Neural-network predictions for possibly hypothetical materials (not calculations):

Task: estimate the ML-r2SCAN result for CsGaPH (P3m1).
Answer: estimated least direct gap 1.89 eV

Task: estimate the ML-r2SCAN+U result for MgB₂WO₆ (C2/c).
Answer: estimated least direct gap 2.26 eV

Q: What does ML-r2SCAN+rVV10 give for K₂Pd₃S₄ (Fddd)?
A: The estimated least direct gap is 1.45 eV.

Q: What does ML-HSE06 give for Fr₁₀Na₆SnF₁₉ (Immm)?
A: The estimated least direct gap is 2.06 eV.

Q: What does ML-HSE06 give for HfCl₄ (C2/c)?
A: The estimated least direct gap is 5.25 eV.

Q: What does ML-r2SCAN give for LiAgTiSe₃ (P2₁/m)?
A: The estimated least direct gap is 0.46 eV.

Q: What does ML-HSE06 give for Ca₂SrWO₆ (R3)?
A: The estimated least direct gap is 5.03 eV.

Q: What does ML-HSE06 give for Mn₂InF₈ (P1̄)?
A: The estimated least direct gap is 1.67 eV.

Task: estimate the ML-r2SCAN+U result for SrMoSbO₆ (P3̄1c).
Answer: estimated least direct gap 1.40 eV

Task: estimate the ML-HSE06 result for Mg₄Nb₆O₁₉ (I23).
Answer: estimated least direct gap 3.90 eV

Task: estimate the ML-HSE06 result for FrK₂I₃ (P3̄m1).
Answer: estimated least direct gap 4.77 eV

Q: What does ML-r2SCAN give for SrMgSc₁₂As₈O₄₀ (P1̄)?
A: The estimated least direct gap is 4.34 eV.

Task: estimate the ML-r2SCAN+rVV10 result for C₁₄H₁₈Br₄GeN₂ (C2/m).
Answer: estimated least direct gap 2.61 eV

Q: What does ML-HSE06 give for PdSe₆Cl₂ (C2/m)?
A: The estimated least direct gap is 1.75 eV.

Task: estimate the ML-HSE06 result for FrBa₂Ca₂F₉ (I4̄m2).
Answer: estimated least direct gap 8.61 eV

Task: estimate the ML-HSE06 result for BaYLiS3 (P21/m).
Answer: estimated least direct gap 2.83 eV

Task: estimate the ML-HSE06 result for Ba₂BeAs₂ (Pnma).
Answer: estimated least direct gap 1.29 eV

Task: estimate the ML-HSE06 result for Au₂GeS₃ (Pnnm).
Answer: estimated least direct gap 1.92 eV

Task: estimate the ML-r2SCAN+U result for Ra₂UPbW₂O₁₁ (C2/c).
Answer: estimated least direct gap 1.38 eV

Task: estimate the ML-HSE06 result for BaTh₂P₂Se₂ (I4̄).
Answer: estimated least direct gap 1.52 eV

Task: estimate the ML-HSE06 result for Ga₈Fe₃Cu₉Rh₄O₂₄ (P31m).
Answer: estimated least direct gap 1.79 eV

Task: estimate the ML-HSE06 result for Y₂Mg₂Ti₂GeO₁₁ (P2₁/c).
Answer: estimated least direct gap 4.98 eV

Q: What does ML-HSE06 give for K₂NaIrF₆ (Fm3̄m)?
A: The estimated least direct gap is 4.56 eV.

Q: What does ML-HSE06 give for LuScAl₂O₆ (Ibca)?
A: The estimated least direct gap is 6.10 eV.